Calculated results with some random noise added

1. hexagonal La2O3 (P-3m1), Y_La substitution paired with a Zr_La substitution: approximate HSE06 (remark: a level of Zr_La(0) may be missing) binding energy of the neutral pair -0.22 eV
2. cuprite Cu2O, Cl occupying one O site and Cl occupying one O site on neighbouring sites: approximate HSE06 0/-1 ionization level above the VBM 0.96 eV
3. zinc-blende CdTe, vacancy left by a missing Cd atom next to P occupying one Te site: approximate HSE06 (remark: P_Te–v_Cd(+3) can rearrange into a lower defect; the host may rearrange around P_Te–v_Cd(+1); P_Te–v_Cd can rearrange into a lower defect) transition level above valence band (+3/+1) 0.19 eV
4. zinc-blende BAs, Br interstitial, q = +1: approximate r2SCAN diffusion barrier (in all three dimensions) 1.43 eV
5. InGaAs2 (P-4m2), migration of interstitial Sn, ordered zinc-blende, charge +2: approximate r2SCAN (remark: In r2SCAN a form with the displaced host atom further from the guest, or the host further rearranged, lies up to 0.1 eV below the lowest compact form) migration barrier (within the (0 0 1) plane) 0.59 eV
6. silicon, Al on Si's site next to interstitial Li: approximate HSE06 neutral complex dissociation energy 1.84 eV
7. HfZrO4 (Pc), W atom occupying a Hf site beside substitutional La on the Hf sublattice, an ordered alloy: approximate HSE06 transition level above valence band (+2/+1) 0.86 eV
8. zinc-blende GaAs, nearest-neighbour configuration of N on the As sublattice and C occupying one As site: approximate HSE06 binding energy (positive if they attract) (Fermi level at mid-gap) -0.29 eV
9. fcc Ir, vacancy-assisted Mn on Ir sites (with V_Ir): approximate r2SCAN energy barrier for diffusion (excluding formation) (in all three dimensions) 2.64 eV
10. monoclinic HfO2, single Cu interstitial and the Ca-on-Hf substitution side by side: approximate HSE06 (remark: the host may rearrange around Ca_Hf(0)) stabilization energy of the pair in Ca_Hf(0) + Cu_i(+2) → Ca_Hf–Cu_i(+2) -0.06 eV
11. InGaZnO4 (P2/m), interstitial O, an ordered alloy: approximate HSE06 transition level for +1/0 relative to the VBM 1.14 eV
12. β-Ga2O3 (C2/m), one S atom in place of a host O atom next to the Al-on-Ga substitution: approximate HSE06 (remark: Al_Ga–S_O(+6) can rearrange into a lower defect; Al_Ga–S_O(+6) may not be converged; the host may rearrange around Al_Ga–S_O(+6); S_O(+4) may not be converged; the host may rearrange around S_O(+4)) equilibrium binding energy at the host's own trapped hole's level 0.41 eV
13. wurtzite GaN (P63mc), C-on-N substitution and substitutional B on the Ga site on neighbouring sites: approximate HSE06 (remark: B_Ga–C_N(+3) has rearranged away from the named sites; the host may rearrange around C_N(+3)) defect-pair binding energy for B_Ga(0) + C_N(+3) → B_Ga–C_N(+3) 2.53 eV
14. α-Al2O3, substitutional La on the Al site immediately neighbouring Zr on the Al sublattice: approximate HSE06 binding energy (positive if they attract) (between neutral defects) -0.04 eV
15. cubic GaSb, Ga vacancy and a vacant Sb site side by side: approximate HSE06 thermodynamic charge transition level (0/-2) from the valence band 0.62 eV
16. diamond, As at a site normally held by C in the first coordination shell of a vacancy left by a missing C atom: approximate HSE06 fixed-charge binding energy (q = 0) 7.22 eV
17. orthorhombic YF3, Ar atom at an interstitial site carrying total charge 0: approximate HSE06 (remark: In r2SCAN another form that isn't compact lies up to 0.2 eV below the one that the barrier counts from) migration barrier (along [0 1 0]) 0.47 eV
18. 4H-SiC, Cl replacing a C atom beside As at a Si site: approximate HSE06 binding energy associated with As_Si(+1) + Cl_C(+1) → As_Si–Cl_C(+2) 0.71 eV
19. ZnTe (F-43m), Al(i) in charge state +3, zinc-blende: approximate r2SCAN (remark: In r2SCAN a form with the displaced host atom further from the guest, or the host further rearranged, lies up to 0.5 eV below the lowest compact form) migration barrier (in all three dimensions) 0.74 eV
20. zinc-blende ZnS, nearest-neighbor pair of Na substituting for Zn and Cl substituting for S: approximate HSE06 E_B (neutral) 4.56 eV
21. wurtzite AlN, C_N-Y_Al complex: approximate HSE06 (remark: C_N–Y_Al(+4) may not be converged; C_N(+5) may not be converged) complex binding energy with E_F at the valence band's top 0.89 eV
22. GaP (F-43m), Co_int with charge 0, zinc-blende, unpaired electrons: 1: approximate r2SCAN (remark: The search reached its limit of time before it had tried every likely hop, so a lower path is likelier than usual) rate-limiting migration barrier (in all three dimensions) 0.6 eV
23. MgO, Sc_Mg + V_Mg complex carrying total charge -1, rock-salt: approximate HSE06 migration barrier (in all three dimensions) 2.83 eV
24. bixbyite In2O3, C at a site normally held by O paired with the H_i defect at nearest-neighbour distance: approximate HSE06 binding energy of the +1 complex 0.77 eV